According to ML-r²SCAN, Pd$_{2}$ScZr in P4/mmm, no. 123 has a plasma frequency of 5.62 eV.

According to ML-r2SCAN+rVV10, NiAl(110)/Sn-ended SrSnO$_{3}$(010) (remark: this method failed a lab check) has a work of separation of 2.00 J/m².

At the ML-r²SCAN level, Li solute in Cu at 500 K shows a free energy of segregation to grain boundaries of -0.25 eV.

According to ML-r²SCAN, the (10$\bar{1}$4) facet of Fe$_{3}$GaN in R$\bar{3}$m, no. 166 has a surface energy of 1.48 J/m2.

According to ML-RPBE, the (121) facet of Co$_{14}$FeIrRu$_{7}$Y$_{42}$Zn in Immm, no. 71 has an adsorption energy of H by RPBE of -0.84 eV.

According to ML-r2SCAN+rVV10 with HSE06 band edges, Cmcm TiSi2(021) on P21/c SrNb2O6(010) (remark: this method failed a lab check) has an electron barrier of 0.34 eV.

At the ML-r2SCAN on a learned potential's paths level, Pt vacancy hopping in Ge$_{5}$Pt$_{3}$ in Pmn2$_{1}$, no. 31 (path: the easiest) shows a migration barrier of 2.03 eV.

At the ML-r²SCAN level, CoNNiSc$_{2}$ in P4/mmm, no. 123 shows a formation energy of -0.83 eV/atom.